* a-HfO2–Rh3Ti interface: ML-r²SCAN (remark: a learned potential made the glass; this method failed a lab check) effective work function 4.39 eV
* a-Al2O3–crystalline zirconium carbide interface: ML-r²SCAN (remark: a learned potential made the glass; this method failed a lab check) effective work function 4.32 eV
* crystalline ReZr on amorphous Al2O3: ML-r²SCAN (remark: a learned potential made the glass; this method failed a lab check) effective work function 3.65 eV
* a-Al2O3–Pt3W interface: ML-r²SCAN (remark: a learned potential made the glass; this method failed a lab check) effective work function 5.01 eV
* crystalline W3Zr on amorphous HfO2: ML-r²SCAN (remark: a learned potential made the glass; this method failed a lab check) effective work function 3.72 eV
* crystalline MoTaN2 on amorphous Al2O3: ML-r²SCAN (remark: a learned potential made the glass; this method failed a lab check) effective work function 4.86 eV
* a-HfSiO4–AuTa interface, with 4.5 interfacial O atoms per nm²: ML-r²SCAN (remark: a learned potential made the glass; this method failed a lab check) effective work function 4.91 eV
* CdTa on amorphous ZrO2: ML-r²SCAN (remark: a learned potential made the glass; this method failed a lab check) effective work function 3.82 eV
* a-SiO2–AlMg interface: ML-r²SCAN (remark: a learned potential made the glass; this method failed a lab check) effective work function 3.52 eV
* a-HfO2–crystalline PbC interface: ML-r²SCAN (remark: a learned potential made the glass; this method failed a lab check) effective work function 4.16 eV
* a-ZrO2–crystalline HfNb interface: ML-r²SCAN (remark: a learned potential made the glass; this method failed a lab check) effective work function 3.62 eV
* Ag3Sr on amorphous ZrO2: ML-r²SCAN (remark: a learned potential made the glass; this method failed a lab check) effective work function 3.56 eV